# ML estimates for materials that may not exist

When nitrogen vacancy diffusion in Nb$_{3}$RhN (space group Cmcm) (path: the easiest) is calculated with ML-r²SCAN on a learned potential's paths, the diffusion energy barrier is 2.65 eV.

We ran ML-r2SCAN meta-GGA on Mg$_{14}$ZnGa (space group P$\bar{6}$m2) and found that its bulk modulus K is 43.1 GPa.

When the junction between Ba$_{x}$Pb$_{1-x}$TiO$_{3}$ (x = 0.5) and yttrium indium oxide, strained to KTaO$_{3}$ (001) is calculated with an ML model of a dielectric-dependent hybrid+SOC (remark: this method failed a lab check), the conduction band discontinuity ΔE$_{c}$ (positive if higher in YInO$_{3}$) is 1.54 eV.

When amorphous Al80Ta15Si5 oxide is calculated with an ML model of a learned potential, the density (d) is 3.94 g/cm³.

We ran ML-r²SCAN+rVV10 with HSE06 band edges on the palladium sulfide (101) (P4$_{2}$/m)/zinc rhodium oxide (110) (Fd$\bar{3}$m) interface and found that its valence band discontinuity ΔE$_{v}$ (positive if higher in PdS) is 0.31 eV.

When the (100) surface of YCu2LaTe4 (space group P2/m) is calculated with an ML model of the study of adsorption in HSE06 (starting from r²SCAN's structures), the HSE06 adsorption energy of CO is -0.43 eV.

We ran ML-r2SCAN meta-GGA on a (0001) slab of lanthanum oxychloride (LaOCl) (space group R$\bar{3}$m) and found that its ionization potential (IP) is 7.72 eV.

When the (001) IrCuZn surface (space group C2/m) is calculated with an ML model of the study of adsorption in HSE06+D4 (starting from r²SCAN+rVV10's structures), the energy of adsorption of CO from the D4-corrected HSE06 hybrid functional is -1.14 eV.